Surrogate-model predictions

According to ML-estimated r2SCAN+rVV10, R-3m Sb2Te3(0001) on F-43m GaP(111)B has a work of separation (WoS) of 0.4 J m-2.
At the ML-estimated r2SCAN+rVV10 level, RuAl (100) [Pm-3m] on top of Zr3Ge (100) [P4_2/n] shows a work of separation (WoS) of 5.66 J m-2.
At the ML-estimated r2SCAN+rVV10 level, Ca (110) [Fm-3m] on top of NbIr (110) [P4/mmm] shows a work of separation (WoS) of 2.27 J m-2.
At the ML-estimated r2SCAN+rVV10 level, Pd13Te3 (100) [Fd-3m] on top of VN (100) [Fm-3m] shows a work of separation (WoS) of 1.97 J m-2.
At the ML-estimated r2SCAN+rVV10 level, P63/mmc V2AlC(0001) on Cmcm CaAg(111) shows a work of separation (WoS) of 2.49 J m-2.
According to ML-estimated r2SCAN+rVV10, HfSiS (001) [P4/nmm] on top of SrMoO4 (001) [I4_1/a] (remark: this method failed a lab check: work of separation) has a work of separation (WoS) of 0.36 J m-2.
According to ML-estimated r2SCAN+rVV10, Ti5Al2C3 (0001) [R-3m] on top of Ge2As2Te5 (0001) [P-3m1] (remark: this method failed a lab check: work of separation) has a work of separation (WoS) of 2.53 J m-2.
According to ML-estimated r2SCAN+rVV10, Ca2SnO4 (010) [Pbam] on top of AgCuS (010) [Cmcm] has a work of separation (WoS) of 0.79 J m-2.
According to ML-estimated r2SCAN+rVV10, CaMoO4 (001) [I4_1/a] on top of NaMgF3 (101) [Pnma] has a work of separation (WoS) of 1.22 J m-2.
At the ML-estimated r2SCAN+rVV10 level, NbGe2 (10-10) [P6_222] on top of Si2CN4 (100) [Aea2] (remark: this method failed a lab check: work of separation) shows a work of separation (WoS) of 1.75 J m-2.
At the ML-estimated r2SCAN+rVV10 level, YSi2 (11-20) [P6/mmm] on top of Co2FeAl (111) [Fm-3m] shows a work of separation (WoS) of 4.25 J m-2.
According to ML-estimated r2SCAN+rVV10, a La (111) coating on Y-terminated YB2 (0001) (remark: this method has passed no lab check, and failed one on pairs that react) has an interfacial cleavage energy of 1.73 J m-2.
According to ML-estimated r2SCAN+rVV10, BaWO4 (001) [I4_1/a] on top of BeTe (100) [F-43m] has a work of separation (WoS) of 1.21 J m-2.
According to ML-estimated r2SCAN+rVV10, TiRu (100) [Pm-3m] on top of V3B4 (001) [Immm] has a work of separation (WoS) of 7.13 J m-2.
According to ML-estimated r2SCAN+rVV10, Pm-3m PdCu3(100) on P41212 TeO2(100) (remark: this method failed a lab check: work of separation) has a work of separation (WoS) of 1 J m-2.
At the ML-estimated r2SCAN+rVV10 level, Pnma InSbS3(001) on Fm-3m Na2S(111) shows a work of separation (WoS) of 0.35 J m-2.